# Learned estimates of DFT results

| formula | symmetry | system | method | result |
|---|---|---|---|---|
| GeRu2Zr | No. 225 | Zr–Ru antisite pair, charge: 0 | ML-DFT-r2SCAN | defect formation energy E_form of a closely spaced antisite pair 3.78 eV |
| BCu2GaTe4(210) | No. 82 | from the bulk band edges | ML-DFT-HSE06 | ionization potential 5.08 eV |